Compound & Space group & Theory & Work function [eV] \\
\hline
Hg$_2$GdCa (221) surface & Fm-3m, no. 225 & ML-r²SCAN+rVV10 & 3.2 \\